All values below are estimates from a machine-learned model of what the named method would give, not calculations or measurements. Some random noise has been added.

For RuB2(110) (ruthenium diboride structure) covered first with C at a dose of 3.6e14 cm^-2 and then with Pb(111) (remark: this method has passed no lab check, and failed one on pairs that react), the relaxed separation energy per unit area expected from surrogate r2SCAN+rVV10 is 1.7 J/m².
At the surrogate r2SCAN level, the relaxed film-substrate work of separation for Ru(0001) deposited over S at 0.13 monolayer coverage on rutile-type RuO2(101) (remark: not checked against measurements) is about 1.8 J/m².
For the Al3Sc(111)/C49-type TiSi2(010) boundary decorated with 3.5e14 Al atoms per square centimetre (remark: not checked against measurements), the relaxed separation work (lower of the values for leaving the impurity on the film or on the substrate) at the surrogate r2SCAN level of theory is about 1.6 J/m2.
The surrogate r2SCAN+rVV10 work of separation after relaxation for rock salt-type NbN(001) coated with Re(0001), with 2/3 ML of O at the boundary (remark: this method has passed no lab check, and failed one on pairs that react) is 1.43 J/m2.
Note on the NiAl(110)/antifluorite-type Li2O(110) boundary decorated with B at a coverage of 1/2 ML (remark: not checked against measurements): work of adhesion (energy per area to part the interface into relaxed surfaces, leaving the impurity where the energy is lower) with surrogate r2SCAN is 1.57 J/m2.
